Surrogate-model predictions

A germanium-for-aluminum substitution complexed with interstitial potassium in α-Al$_2$O$_3$ (space group R$\bar{3}$c) was studied in estimated HSE06, where its E$_b$ for Ge$_\text{Al}^{-}$ + K$_\text{i}^{+}$ -> (Ge$_\text{Al}$-K$_\text{i}$)$^{0}$ (energy released on pairing) equals 0.88 eV. A lanthanum-for-indium substitution complexed with a strontium-for-indium substitution in bixbyite In$_2$O$_3$ was studied in surrogate HSE06, where its E$_b$ for neutral defects (energy released on pairing) equals 0.26 eV. A fluorine-for-selenium substitution complexed with interstitial potassium in 2H-WSe$_2$ (space group P6$_3$/mmc) was studied in ML-estimated HSE06, where its E$_b$ for F$_\text{Se}^{-}$ + K$_\text{i}^{+}$ -> (F$_\text{Se}$-K$_\text{i}$)$^{0}$ (energy released on pairing) equals 0.75 eV. Sn on In's site next to interstitial Fe in zinc-blende InP (space group F-43m) was studied in estimated HSE06, where its E$_b$ for Fermi level at the conduction band minimum (energy released on pairing) equals 0.04 eV. A selenium-for-arsenic substitution complexed with a tin-for-gallium substitution in zinc-blende GaAs (space group F$\bar{4}$3m) was studied in ML-predicted HSE06, where its E$_b$ for Se$_\text{As}^{+}$ + Sn$_\text{Ga}^{+}$ + 2 e⁻ -> (Se$_\text{As}$-Sn$_\text{Ga}$)$^{0}$ (energy released on pairing) equals 0.16 eV. Interstitial fluorine complexed with interstitial nitrogen in wurtzite ZnO (space group P6$_3$mc) was studied in ML-HSE06, where its E$_b$ for neutral defects (energy released on pairing) equals 1.95 eV. Within surrogate HSE06, Zn on Ga's site next to Zr on In's site in InGaZnO4 (space group P2/m) (an ordered alloy) is found to have an E$_b$ for Zn$_\text{Ga}^{0}$ + Zr$_\text{In}^{+}$ -> (Zn$_\text{Ga}$-Zr$_\text{In}$)$^{+}$ (energy released on pairing) of 0.12 eV. Within ML-estimated HSE06, a vacancy of Si next to interstitial Fe in diamond cubic Si (space group Fd-3m) is found to have an E$_b$ for V$_\text{Si}^{0}$ + Fe$_\text{i}^{+}$ -> (V$_\text{Si}$-Fe$_\text{i}$)$^{+}$ (energy released on pairing) of 1.51 eV. Interstitial Cr next to interstitial Cu in 4H-SiC (space group P63mc) was studied in ML-HSE06, where its E$_b$ for Cr$_\text{i}^{2+}$ + Cu$_\text{i}^{+}$ -> (Cr$_\text{i}$-Cu$_\text{i}$)$^{3+}$ (energy released on pairing) equals -0.46 eV. Within surrogate HSE06, C on O's site next to Zr on Y's site in cubic Y2O3 (space group Ia-3) is found to have an E$_b$ for C$_\text{O}^{2-}$ + Zr$_\text{Y}^{+}$ -> (C$_\text{O}$-Zr$_\text{Y}$)$^{-}$ (energy released on pairing) of 1.33 eV. An indium-for-gallium substitution complexed with the nitrogen vacancy in hexagonal GaN was studied in ML-HSE06, where its E$_b$ for In$_\text{Ga}^{0}$ + V$_\text{N}^{3+}$ -> (In$_\text{Ga}$-V$_\text{N}$)$^{3+}$ (energy released on pairing) equals 0.08 eV. Within ML-predicted HSE06, interstitial potassium complexed with interstitial sodium in α-quartz SiO$_2$ (space group P3$_2$21) is found to have an E$_b$ for K$_\text{i}^{-}$ + Na$_\text{i}^{+}$ -> (K$_\text{i}$-Na$_\text{i}$)$^{0}$ (energy released on pairing) of 1.94 eV. A rhenium-for-molybdenum substitution complexed with a tantalum-for-molybdenum substitution in 2H-MoS$_2$ was studied in ML-predicted HSE06, where its E$_b$ for Fermi level at the conduction band minimum (energy released on pairing) equals -0.06 eV. Within surrogate HSE06, a substitutional tin impurity complexed with a substitutional titanium impurity in diamond-cubic Ge is found to have an E$_b$ for neutral defects (energy released on pairing) of 0.03 eV. Within ML-HSE06, a germanium-for-strontium substitution complexed with a phosphorus-for-oxygen substitution in antiferrodistortive SrTiO$_3$ is found to have an E$_b$ for Ge$_\text{Sr}^{2+}$ + P$_\text{O}^{3+}$ -> (Ge$_\text{Sr}$-P$_\text{O}$)$^{5+}$ (energy released on pairing) of 1.53 eV. Within surrogate HSE06, a beryllium-for-hafnium substitution complexed with a scandium-for-hafnium substitution in monoclinic HfO$_2$ is found to have an E$_b$ for Be$_\text{Hf}^{+}$ + Sc$_\text{Hf}^{-}$ -> (Be$_\text{Hf}$-Sc$_\text{Hf}$)$^{0}$ (energy released on pairing) of 0.93 eV.